Machine-learning estimates, not calculations

[ML-predicted HSE] SiC (P63mc), F migration by the vacancy mechanism, 4H, on C's site, paired with a vacancy of C, charge +1: migration barrier = 4.03 eV
[ML-r²SCAN] Al2O3 (R-3c), Sn migration by the interstitial mechanism, corundum, charge +2: migration barrier = 2.51 eV